# A fitted model's guesses for materials that may not exist (not simulated directly)

orthorhombic LiBF₄ (space group Pnma, orthorhombic); ML-r²SCAN; electronic permittivity 1.86